Estimated by a model fitted to DFT

| compound | method | remark | work of separation [J/m²] |
|---|---|---|---|
| ThGe(100) on AlAs(110) | estimated r²SCAN+rVV10 | this method failed a lab check: work of separation | 1.07 |
| C2/c Cu6Sn5(110) on P63/mmc Mg(10-11) | estimated r²SCAN+rVV10 | - | 1.77 |
| P-62m Pd2Si(0001) on Cmcm TaB(010) | estimated r²SCAN+rVV10 | - | 4.61 |
| Cr3C(010) on MgAg(111) | estimated r²SCAN+rVV10 | - | 3.17 |
| TiB2(10-11) on InP(110) | estimated r²SCAN+rVV10 | this method failed a lab check: work of separation | 1.75 |
| Zr2Se(100) on ScSi(010) | estimated r²SCAN+rVV10 | - | 1.64 |
| C(111) (diamond type)–Rh(111) interface | estimated r²SCAN+rVV10 | this method failed its lab check | 2.71 |
| CoSi2(110) on LaRu2(100) | estimated r²SCAN+rVV10 | - | 3.55 |
| YPt3(110) on cubic PbTiO3(100) | estimated r²SCAN+rVV10 | this method failed a lab check: work of separation | 1.93 |
| MoC(10-10) on YSF(0001) | estimated r²SCAN+rVV10 | this method failed a lab check: work of separation | 0.46 |
| V2AlC(0001) on LaBi(100) | estimated r²SCAN+rVV10 | - | 2.28 |
| NbIr3(100) on Ta2C(10-10) | estimated r²SCAN+rVV10 | - | 6.55 |
| TaSi2(10-10) on Nb2B3(010) | estimated r²SCAN+rVV10 | - | 3.97 |
| BaPd(010) on Li2Te(110) | estimated r²SCAN+rVV10 | this method failed a lab check: work of separation | 0.49 |
| tetragonal MoO2(100) on KLaTe2(0001) | estimated r²SCAN+rVV10 | this method failed a lab check: work of separation | 0.43 |
| W(110) on PbO(001) (litharge structure) | estimated r²SCAN+rVV10 | this method failed a lab check: a work of adhesion's change between two substrates | 0.89 |
| fcc Co(100) on HfC(100) | estimated r²SCAN+rVV10 | - | 2.99 |
| TaNi3(100) on FeNi(101) | estimated r²SCAN+rVV10 | - | 5.14 |
| Ru(10-10) on BaF2(110) | estimated r²SCAN+rVV10 | this method failed a lab check: work of separation | 1.03 |
| Co2AlSi2(0001) on ZnSe(111)A | estimated r²SCAN+rVV10 | this method failed a lab check: work of separation | 1.01 |
| monoclinic MoO2(10-1) on Cr2AlC(0001) | estimated r²SCAN+rVV10 | - | 3.58 |
| Cu(100) on CuGaS2(110) | estimated r²SCAN+rVV10 | this method failed a lab check: work of separation | 1.46 |
| NbIr3(111) on Nb3Si2(110) | estimated r²SCAN+rVV10 | - | 5.11 |
| δ-NbN(100) on MnPt(101) | estimated r²SCAN+rVV10 | - | 2.25 |